Properties predicted by machine learning for real and hypothetical materials (not first-principles results):

| Crystal | Symmetry | Theory | Hole mass [m_0] |
|---|---|---|---|
| Sr12Cd2Sb6Se2S3 | Cm, No. 8 | ML-r²SCAN+rVV10 | 0.49 |
| LiTlHg2S4 | I-42m | ML-r²SCAN+rVV10 | 0.85 |
| H27C32N6ClO4 | P21, No. 4 | ML-r²SCAN+rVV10 | 13.4 |
| potassium thallium protactinium sulfide K2TlPaS4 | P2/m, No. 10 | ML-r²SCAN+rVV10 | 0.85 |
| SrGeOS2 | Fmm2, No. 42 | ML-r2SCAN meta-GGA | 1.60 |
| K4Tc2OCl10 | I4/mmm, No. 139 | ML-r²SCAN+rVV10 | 5.4 |
| ZnV2O4·3H2O | P-1, No. 2 | ML-r²SCAN+rVV10 | 10.6 |
| aluminum indium sulfide AlIn5S8 | C2/m, No. 12 | ML-r2SCAN meta-GGA | 0.93 |
| Bi3AlSb2O11 | C2/c, No. 15 | ML-r2SCAN meta-GGA | 3.15 |
| Sn4SeS3 | Pm | ML-r²SCAN+rVV10 | 0.45 |
| MnScTaO6 | P-31c | ML-r2SCAN meta-GGA | 3.3 |
| C11H7ClFN3O | P-1, No. 2 | ML-r²SCAN+rVV10 | 7.5 |
| Ca9Fe6Re4Mo7O48 | Pc | ML-r²SCAN+U | 7.2 |
| K2MoO3(SeO3) | P21/c | ML-r2SCAN meta-GGA | 13.1 |
| Sr3Ca2O5 | Immm | ML-r2SCAN meta-GGA | 1.52 |
| Yb6Al2B10O27 | P-4, No. 81 | ML-r2SCAN meta-GGA | 16.9 |
| LuZnAsO | P1, No. 1 | ML-r2SCAN meta-GGA | 0.40 |
| Tl2TiTa2WO11 | C2/c | ML-r2SCAN meta-GGA | 1.73 |
| K2MgBrCl3 | Immm, No. 71 | ML-r²SCAN+rVV10 | 2.35 |
| LiCdSO4F | P21/c, No. 14 | ML-r²SCAN+U | 5.1 |
| C4H32N2O20P4Mn | P-1, No. 2 | ML-r²SCAN+rVV10 | 31.0 |
| strontium scandium telluride SrSc2Te4 | Pnma, No. 62 | ML-r²SCAN+rVV10 | 0.43 |
| Rb3LiRe18Se24Cl10 | C2/m, No. 12 | ML-r2SCAN meta-GGA | 4.6 |
| Sr2RhSe3F | Pc, No. 7 | ML-r2SCAN meta-GGA | 1.32 |